# Properties predicted by machine learning for materials that may not exist

We ran ML-HSE06 on Ag on Ca's site in Ca5Sn2As6 (Pbam) (remark: further charges may be stable) and found that its (1+/0) charge transition level above the VBM is 0.01 eV.
When the amorphous ZrO₂–crystalline Hf₃Al interface is calculated with ML-r²SCAN (remark: a learned potential made the glass; this method failed a lab check), the effective work function is 3.60 eV.
We ran ML-r²SCAN on Ba₃LiMgAl₁₅ (P222₁, #17) and found that its bare plasma frequency ωpl is 3.45 eV.
We ran ML-r²SCAN+rVV10 on Zr₀.₆₃As₀.₂₅In₀.₁₂ metallic glass (remark: a learned potential made the glass) and found that its energy of formation ΔEf is -0.70 eV per atom.
When KGaSi (P-6m2, #187) is calculated with ML-r²SCAN, quasi-harmonic to first order, the r²SCAN orientation-averaged coefficient of linear thermal expansion at 300 K is 17.8 10⁻⁶/K.
When Pt(111) on TaN(10−10) (tungsten carbide structure) is calculated with ML-r²SCAN+rVV10 (remark: this method failed a lab check), the interfacial cleavage energy is 2.46 J m-2.
We ran ML-r²SCAN+rVV10 on monolayer ZrSe2 on Ni(111) and found that its unrelaxed work of adhesion is 1.33 J m-2.
When MgIr₂ deposited on AlGaSb₂(001) is calculated with ML-r²SCAN, the interface energy E_int is 0.45 J m-2.